The (110) surface of Cu<sub>6</sub>HfO<sub>8</sub> [Fm-3m] was studied in ML-r2SCAN meta-GGA, where its VBM depth below vacuum equals 5.40 eV.
Within ML-r2SCAN+rVV10, the (210) surface of olivine-type magnesium thioaluminate (from the bulk band edges) is found to have a VBM depth below vacuum of 7.10 eV.
Within ML-r2SCAN+rVV10, Ba<sub>3</sub>Na<sub>4</sub>Li<sub>2</sub>SiSn<sub>2</sub>S<sub>12</sub> [C2/m] (remark: without LO-TO splitting) is found to have an ω<sub>max</sub>(Γ) of 517 cm-1.
Within ML-r2SCAN meta-GGA, amorphous Sc49Al31Si20 oxide (remark: a learned potential made the glass) is found to have a predicted gap with tail states of 4.22 eV.
Within ML-r2SCAN meta-GGA, Ba<sub>7</sub>DyLu<sub>4</sub>AgO<sub>19</sub> [P2<sub>1</sub>/m] is found to have an electron band mass of 3.0 mₑ.
Al<sub>8</sub>Co<sub>7</sub>Hg<sub>2</sub>Au [Pm] was studied in ML-r2SCAN meta-GGA, where its unscreened plasma frequency equals 3.25 eV.
amorphous Ca<sub>0.77</sub>B<sub>0.23</sub>O<sub>1.115</sub> was studied in ML-r2SCAN+rVV10 (remark: a learned potential made the glass), where its dens. equals 2.86 g cm⁻³.
A neutral tellurium vacancy (VTe) in Na<sub>6</sub>Sn<sub>2</sub>Te<sub>7</sub> [C2/c] (Te-rich) was studied in ML-r2SCAN+rVV10, where its ΔE<sub>f</sub> equals 0.88 eV.
Mn<sub>9</sub>Si<sub>13</sub>O<sub>29</sub>(OH)<sub>9</sub>N [P1] was studied in ML-r2SCAN+U+rVV10, where its formation energy equals -2.38 eV/atom.
the Ni (111)/pseudobrookite-type Ta<sub>3</sub>N<sub>5</sub> (110) interface was studied in ML-r2SCAN+rVV10 with HSE06 band edges, where its Schottky barrier Φ<sub>n</sub> equals 0.51 eV.
ordered CuInTe<sub>0.5</sub>S<sub>1.5</sub> [C2] was studied in ML-r2SCAN meta-GGA, where its electron band mass equals 0.093 mₑ.
Ba<sub>3</sub>In<sub>2</sub>O<sub>5</sub>F<sub>2</sub> [I4/mmm] was studied in ML-r2SCAN+rVV10, where its electron band mass equals 0.37 mₑ.
Within ML-r2SCAN+rVV10, amorphous As<sub>21</sub>Sb<sub>4</sub>Se<sub>20</sub>Te<sub>55</sub> (remark: a learned potential made the glass) is found to have a ΔE<sub>form</sub> of 0.07 eV/atom.
The (110) surface of AlTa3N4 [Pm-3m] was studied in ML-r2SCAN meta-GGA, where its γ<sub>surf</sub> equals 0.94 J m-2.
AgH4F5 [I41/a] was studied in ML-r2SCAN meta-GGA, where its high-frequency dielectric constant equals 2.10.
Within an ML model of the study of a defect (r2SCAN, against HSE06's band edges), a sulfur vacancy (VS) in SrMgMo<sub>6</sub>S<sub>8</sub> [P1] (remark: further charges may be stable) is found to have a ΔH<sub>f</sub> of the defect at E<sub>F</sub> = E<sub>VBM</sub> + E<sub>g</sub>/2 in its most favorable growth limit of 1.89 eV.